Machine-learned estimates follow: all values approximate what the named method would give, and none is a calculation or measurement. Some random noise has been added.

Note that the ML-predicted r2SCAN bulk-to-interface segregation energy for one Ag atom in an interstitial position at the interface between SrSi and SiGe(110) (remark: an idealized interface) is -2.6 eV.
The entry for the ZrSi/Ge(001) interface with one O atom in an interstitial position (remark: an idealized interface) records the ML-predicted r2SCAN segregation energy (negative when the best interface site is more stable than a site inside the semiconductor) as -2.31 eV.
For an interstitial Zn atom at the Ca/SiGe(110) interface (remark: an idealized interface), the segregation energy (final minus initial energy as the dopant leaves the semiconductor interior for the best interface site) at the ML-predicted r2SCAN level of theory is about -1.83 eV.
Entry for Mg on the Si sublattice where amorphous Y0.8Al0.2O1.5 meets Si(001) (remark: an idealized interface; a learned potential made the glass): ML-predicted r2SCAN best-site segregation energy (interface minus semiconductor interior) = about -1.0 eV.
Next is the Nb_i defect at the interface that Ge(001) forms with La (remark: an idealized interface), where ML-predicted r2SCAN puts the segregation energy (best interface site versus semiconductor bulk, negative values favour pile-up) at -2.27 eV.
The ML-predicted r2SCAN result for the segregation energy (final minus initial energy as the dopant leaves the semiconductor interior for the best interface site) of NbRh3 (relaxed from COD 1539040) on Si(001) with the Ru interstitial at the interface (remark: an idealized interface) is -2.5 eV.
The interfacial segregation energy (energy at the preferred interface site, taking the semiconductor interior as zero) that ML-predicted r2SCAN assigns to one F atom in an interstitial position at the interface of IrGe (MnP type) on SiGe(110) (remark: an idealized interface) is -0.8 eV.
ML-predicted r2SCAN interfacial segregation energy (energy at the preferred interface site, taking the semiconductor interior as zero) for a single Al atom replacing Si at the junction of Nb3In and Si(111) (remark: an idealized interface): -1.24 eV.
The ML-predicted r2SCAN value of the segregation energy for one Ni atom in an interstitial position where NbGe2 meets Si(110) (remark: an idealized interface) is -1.6 eV.
The ML-predicted r2SCAN prediction for the interfacial segregation energy of an interface between amorphous Lu2O3 and Ge(001) containing one Ru atom in an interstitial position (remark: an idealized interface; a learned potential made the glass) is about -0.2 eV.
Here the minimum segregation energy (interface minus semiconductor interior, at the most favourable site) for an extra Ru atom between lattice sites in the interfacial region of PdGe/Ge(111) (remark: an idealized interface) is given by ML-predicted r2SCAN as about -2.37 eV.
Within the ML-predicted r2SCAN approximation, the interface segregation energy for S substituting for Si at an interface site in the Y3Si5/SiGe(110) stack (remark: an idealized interface) takes the value about -3.5 eV.
System: the C-on-Si substitution at the Pd2As (relaxed from COD 9012381)/Si(001) interface (remark: an idealized interface); functional: ML-predicted r2SCAN; interface segregation energy (lowest-energy interface site minus semiconductor bulk site): about -0.56 eV.
The ML-predicted r2SCAN result for the segregation energy (dopant energy at the best interface site minus that inside the semiconductor) of interstitial C at the interface that Ge(111) forms with Al (fcc) (remark: an idealized interface) is -3.1 eV.
In ML-predicted r2SCAN, the dopant segregation energy (positive if the dopant prefers the semiconductor interior to every interface site) associated with Ga substituting for Si where Nb3Ge meets Si(111) (remark: an idealized interface) is -1.0 eV.
The ML-predicted r2SCAN data give the segregation energy (final minus initial energy as the dopant leaves the semiconductor interior for the best interface site) for the Bi_Si substitutional defect at the interface of Si(001) with an overlayer of K (remark: an idealized interface) as about -2.01 eV.
Our ML-predicted r2SCAN estimate of the dopant segregation energy (best interface site relative to the semiconductor interior, negative if the interface is preferred) for the Pd interstitial at the amorphous HfO2/Si3Ge(001) interface (remark: an idealized interface; a learned potential made the glass) is -0.6 eV.
